Crystal, Space group, Theory, Electron polaron mass [m_0]
LuHfNO6, "R3m, rhombohedral", ML-DFT-r2SCAN, 4
Ca5B4TeO14, "P4/mnc, tetragonal", ML-DFT-r2SCAN, 2.3
Rb2Si2O5, "P21/c, monoclinic", ML-DFT-r2SCAN, 1.0
BaSnN2, Cmce, ML-DFT-r2SCAN, 0.31
lanthanum arsenide (LaAs4), "P41212, tetragonal", ML-DFT-r2SCAN, 1.0
Hf4Sc3GaAg4Te16, "C2/c, monoclinic", ML-DFT-r2SCAN, 0.5
Ag2AlBS4, "I-4, tetragonal", ML-DFT-r2SCAN, 0.27
Y5O4F7, "C2, monoclinic", ML-DFT-r2SCAN, 4
mercury titanium oxide (Hg2Ti3O8), "C2/m, monoclinic", ML-DFT-r2SCAN, 1.2
SnAsTe, "Pnna, orthorhombic", ML-r2SCAN+rVV10 and r2SCAN, 0.30
rubidium chromium oxide (Rb3Cr7O12), "C2/m, monoclinic", ML-DFT-r2SCAN, 5
CaAg2SiSe3S, "Pm, monoclinic", ML-r2SCAN+rVV10 and r2SCAN, 0.29
AgTaTeS6, "P-31c, trigonal", ML-DFT-r2SCAN, 0.6
LaAsO4, "Imm2, orthorhombic", ML-DFT-r2SCAN, 0.9
manganese zinc cadmium fluoride (MnZnCdF6), "I-4, tetragonal", ML-DFT-r2SCAN, 1.0
RuPoBr6, P1, ML-r2SCAN+rVV10 and r2SCAN, 2.9
magnesium arsenide (MgAs3), "P-421m, tetragonal", ML-r2SCAN+rVV10 and r2SCAN, 0.34
Na2La2Si3O10, "I4/mmm, tetragonal", ML-DFT-r2SCAN, 1.3
La4MgTe7, P-3m1, ML-r2SCAN+rVV10 and r2SCAN, 0.8
paradamite (Zn2(AsO4)(OH)), -, ML-DFT-r2SCAN, 0.5
Ti2Al3Sn2H6Ir3, "F-43m, cubic", ML-DFT-r2SCAN, 1.0
KF, Fm-3m, ML-DFT-r2SCAN, 1.6
SrSi(AsO4)2, "C2/m, monoclinic", ML-DFT-r2SCAN, 1.0
Ra12Te3SeS8, "Pca21, orthorhombic", ML-r2SCAN+rVV10 and r2SCAN, 0.6